Machine-learning estimates, not calculations

[surrogate r2SCAN+rVV10] film of Ti2GaC(0001) on Cs(100): work of separation = 0.8 J/m²
[surrogate r2SCAN+rVV10] film of Tc(10-11) on Nb(110): work of separation = 5.4 J/m²
[surrogate r2SCAN+rVV10] film of NbP(101) on MgF2(100) (remark: this method failed a lab check: work of separation): work of separation = 0.39 J/m²
[surrogate r2SCAN+rVV10] film of ScAuSn(110) on Cu2CdGeTe4(001): work of separation = 1.33 J/m²
[surrogate r2SCAN+rVV10] film of CoSi(110) on HfW2(110): work of separation = 4.93 J/m²
[surrogate r2SCAN+rVV10] Fm-3m PtIn2(111) on Fm-3m LuS(100): work of separation = 1.31 J/m²
[surrogate r2SCAN+rVV10] film of VB(010) on TiIr3(100): work of separation = 6.18 J/m²
[surrogate r2SCAN+rVV10] Fe(110)/fluorite-structured NiSi2(110) stack (remark: this method has passed no lab check, and failed one on pairs that react): work of separation = 3.75 J/m²
[surrogate r2SCAN+rVV10] film of SrPd2(100) on Zr3O(10-11): work of separation = 2.89 J/m²
[surrogate r2SCAN+rVV10] Zr(0001)/B-ended aluminium diboride-structured MgB2(10−14) stack (remark: this method has passed no lab check, and failed one on pairs that react): work of separation = 3.55 J/m²
[surrogate r2SCAN+rVV10] film of ZrRu(100) on VB2(10-12): work of separation = 4.68 J/m²
[surrogate r2SCAN+rVV10] film of BaAg5(0001) on WN(10-10): work of separation = 1.45 J/m²